Machine-learning estimates, not calculations

1. HoHg(110) [Pm$\bar{3}$m]/calcium sulfide (100) [Fm$\bar{3}$m]: ML-estimated r2SCAN+rVV10 (remark: this method failed a lab check: work of separation) work of separation per unit area 0.88 J/m²
2. gold(110) [Fm$\bar{3}$m]/tantalum iridium telluride (001) [Pmn2$_{1}$]: ML-estimated r2SCAN+rVV10 work of separation per unit area 0.96 J/m²
3. Pnma Ca2SiO4(010) on R-3m RbHoS2(10-14): ML-estimated r2SCAN+rVV10 work of separation per unit area 0.86 J/m²
4. ruthenium aluminide (100) [Pm$\bar{3}$m]/Hf$_{3}$Te$_{2}$(001) [I4/mmm]: ML-estimated r2SCAN+rVV10 work of separation per unit area 2.04 J/m²
5. iron(110) [Im$\bar{3}$m]/Ba$_{3}$P$_{4}$(110) [Fdd2]: ML-estimated r2SCAN+rVV10 (remark: this method failed a lab check: work of separation) work of separation per unit area 1.76 J/m²
6. P-3m1 Mg3Sb2(10-11) on Pbcn Rh2S3(100): ML-estimated r2SCAN+rVV10 work of separation per unit area 1.15 J/m²
7. hafnium digermanide (010) [Cmcm]/molybdenum(100) [Im$\bar{3}$m]: ML-estimated r2SCAN+rVV10 work of separation per unit area 4.09 J/m²
8. Pm-3m Ba3SnO(110) on P63/mmc Nb2GaC(0001): ML-estimated r2SCAN+rVV10 work of separation per unit area 1.58 J/m²